Rough figures, taken from calculations and perturbed at random

According to approximate HSE06, the nearest-neighbour configuration of the Ta-on-Hf substitution and Si occupying one Hf site in monoclinic HfO2 has a E(0/-1) − E_VBM of 4.78 eV.